Within ML-r2SCAN with HSE06 band edges, an YRh contact to AlGaN$_2$(10$\bar{1}$0) (remark: this method failed a lab check) is found to have an electron barrier of 1.71 eV.
Within ML-DFT (r2SCAN), a dilute solid solution of iron in Al (aluminum) (P6$_3$/mmc) is found to have a heat of solution from its element of -0.31 eV.
Within ML-r2SCAN+rVV10, a-B$_{33}$N$_9$Si$_{33}$Ti$_{25}$ (density 1.703 g/cm³) (remark: a learned potential made the glass) is found to have a Young's modulus of 107 GPa.
Within ML-DFT (r2SCAN), Sr2ZrGeO6 (R3m) is found to have an electronic permittivity by r2SCAN of 4.12.
Within ML-DFT (r2SCAN), RuVSi(110) surface (Ima2) is found to have a work function of 4.35 eV.
Within ML-r2SCAN+rVV10 with HSE06 band edges, monolayer ZrSe3 on VSe2 (remark: this method failed a lab check) is found to have an electron barrier of 0.63 eV.
The Pr$_{\mathrm{Ba}}$ defect in Ga$_3$Ba$_3$AsGe$_2$O$_{14}$ (P321) (in the growth that favours it most) was studied in ML-r2SCAN with HSE06 band edges (remark: further charges may be stable), where its formation energy with Fermi level in mid gap equals -0.30 eV.
Within ML-r2SCAN+rVV10, Ga$_2$BiO$_5$ (P4/nmm) is found to have a formation energy of -1.61 eV/atom.